None of the values below was calculated or measured; each is a machine-learned estimate of what the named method would yield. Some random noise has been added.

In the case of the vacancy-centred BeBiV cluster in Si, the total binding energy (neutral cluster relative to all its separate neutral parts, positive if bound) from ML-predicted HSE06 is 3.8 eV.
The predicted work of adhesion (energy per area to part the interface into relaxed surfaces, leaving the impurity where the energy is lower) for Pd(111) deposited over S at an areal density of 13.4 nm^-2 on tetragonal zirconia-type HfO2(101) (remark: not checked against measurements), using ML-predicted r2SCAN, is 0.21 J/m2.
If ML-predicted HSE06 is used for a complex of the Cu_Zr substitutional defect and an extra H atom between lattice sites at nearest-neighbour separation in monoclinic ZrO2 (remark: all defects neutral), the resulting defect-pair binding energy is 4.34 eV.
Checked the ML-predicted r2SCAN dopant segregation energy for the ScGe (CrB type)/Si(001) heterointerface hosting one Au atom in an interstitial position (remark: an idealized interface) and got -2.6 eV.
With the ML-predicted HSE06 functional, the binding energy (cost of moving the two defects far apart, all species neutral) for the Mn interstitial and the H_C substitutional defect in adjacent positions in the C lattice works out to about 10.34 eV.
The short answer is that the ML-predicted HSE06 neutral binding energy (referenced to the two isolated neutral defects, positive if pairing is favoured) for ZnS with one Ag atom in place of a host Zn atom sitting right next to the W interstitial is about 3.3 eV.
The predicted work of separation (relaxed, with the impurity staying on whichever surface gives the lower energy) for Co(0001) on Y2SiO5(-111) (X2 oxyorthosilicate structure) with S at 1/4 monolayer coverage trapped beneath the film (remark: this method failed a lab check: a work of adhesion's change between two substrates), using ML-predicted r2SCAN+rVV10, is 0.73 J/m2.
The ML-predicted r2SCAN work of separation after relaxation for the Ce(111)/Sr-ended orthorhombic perovskite-type SrHfO3(101) stack with 1.2e15 atoms/cm² of O between the layers (remark: not checked against measurements) is 1.1 J/m².
We report the ML-predicted r2SCAN+rVV10 interfacial work of separation (both surfaces relaxed, impurity retained by the one that binds it more strongly) for Cr(110) bonded to TiN(110) (rock salt structure) with Mn at 5.3 atoms per nm² in between (remark: this method has passed no lab check, and failed one on pairs that react) as about 4.64 J/m².
Note on a defect pair in bixbyite Y2O3 with a single Nb atom replacing Y next to Ta on the Y sublattice: neutral-state binding energy with ML-predicted HSE06 is -1.12 eV.
